formula  symmetry  functional  R(650 nm) [%]
orthorhombic Ti$_3$Mg$_3$Ga$_2$  #47  ML-r2SCAN meta-GGA  55.7
Ca2ZrAg2  P4/mbm  ML-r2SCAN meta-GGA  62.2
hexagonal Tb$_2$Nb$_2$Ni$_2$Te$_2$P$_3$  #187  ML-r2SCAN meta-GGA  44.2
orthorhombic GeBi$_3$  #25  ML-r2SCAN+rVV10  80.4
MgMo3B7  Pnma  ML-r2SCAN meta-GGA  52.3
hexagonal Sr$_3$ScNb$_2$O$_9$  #189  ML-r2SCAN meta-GGA  6.1
monoclinic Pr$_4$Co$_4$Tl  #12  ML-r2SCAN meta-GGA  56.7
tetragonal Ca$_2$MnAgN  #123  ML-r2SCAN meta-GGA  39.9